Estimated by a model fitted to DFT

estimated r2SCAN+rVV10 run on Imma Zn2SnO4(001) [spinel (100)] on R-3m NaRhO2(10-14) finished: W_sep = 2.41 J/m²
estimated r2SCAN+rVV10 run on Cmcm Hf3AlN(001) on Pca21 PtGeSe(010) (remark: this method failed a lab check: work of separation) finished: W_sep = 2.36 J/m²
estimated r2SCAN+rVV10 run on tetragonal MoO2(101)/Ga(001) finished: W_sep = 1.33 J/m²
estimated r2SCAN+rVV10 run on V-terminated A15-type V3Si(111) with a CuZn(110) overlayer (remark: this method has passed no lab check, and failed one on pairs that react) finished: W_sep = 3.61 J/m²
estimated r2SCAN+rVV10 run on aluminium diboride-type ScB2(10−11) with a K(110) overlayer (remark: this method has passed no lab check, and failed one on pairs that react) finished: W_sep = 0.86 J/m²
estimated r2SCAN+rVV10 run on ScRh3(100)/V3Sn(100) finished: W_sep = 5.26 J/m²
estimated r2SCAN+rVV10 run on SrAl4O7(100)/NaN3(01-12) finished: W_sep = 0.45 J/m²
estimated r2SCAN+rVV10 run on P4/nmm TaMoN(001) on P21/m Ir4Si5(001) finished: W_sep = 1.88 J/m²